README: all listed values are machine-learned estimates of what the stated method would give and should not be cited as calculations or measurements. Some random noise has been added.

The ML-predicted r2SCAN prediction for the relaxed work of separation (impurity left on the energetically preferred surface) of Al3Sc(111) on 4H-type SiC(11-20) with H at a dose of 1.2e15 cm^-2 where the two meet (remark: not checked against measurements) is 0.3 J/m².
The entry for the Ga(010)/rutile-type MgF2(100) stack with Cl at an areal density of 8.0 nm^-2 between the layers (remark: not checked against measurements) records the ML-predicted r2SCAN relaxed work of separation (impurity left on the energetically preferred surface) as about 0.1 J/m².
For a system consisting of the Zn/Si(001) heterointerface hosting the Mn interstitial (remark: an idealized interface), the ML-predicted r2SCAN dopant segregation energy is about -1.6 eV.
The ML-predicted HSE06 result for the defect-defect binding energy of a complex of In at a site normally held by Te and an adsorbed Cu atom at nearest-neighbour separation in monolayer MoTe2 (remark: all defects neutral) is about 1.2 eV.
The value we adopt for the ML-predicted HSE06 neutral-pair binding energy of a single Zn interstitial immediately neighbouring the Ca_Si substitutional defect in Si is 3.2 eV.
The ML-predicted r2SCAN segregation energy (dopant energy at the best interface site minus that inside the semiconductor) for an extra Na atom between lattice sites at the junction of RuZn3 and Si(001) (remark: an idealized interface) is -2.2 eV.
In this work, the relaxed work of separation for Cu(111) in contact with TaN-ended ε-TaN-type TaN(11-21) across an interface containing F at a coverage of 0.67 ML (remark: this method has passed no lab check, and failed one on pairs that react) at the ML-predicted r2SCAN+rVV10 level is about 0.3 J/m2.
Turning to interstitial B where Sn meets Si(111) (remark: an idealized interface), the ML-predicted r2SCAN segregation energy (best interface site versus semiconductor bulk, negative values favour pile-up) amounts to -2.1 eV.
What does ML-predicted r2SCAN give for the work of separation (relaxed, with the impurity staying on whichever surface gives the lower energy) of the In(101)/Si2N2O(010) (sinoite structure) junction incorporating B at a dose of 5.8e14 cm^-2 (remark: not checked against measurements)? about 0.7 J/m².
Property: pair stabilization energy (energy saved by combining two neutral defects into a neutral complex); system: an empty Zr lattice site immediately neighbouring vanadium on the Zr sublattice in ZrO2; ML-predicted HSE06 value: 3.6 eV.
For the In(101)/MgF2(110) (rutile structure) stack with B at an areal density of 10.1 nm^-2 between the layers (remark: not checked against measurements), ML-predicted r2SCAN gives the work of separation as 0.4 J/m².
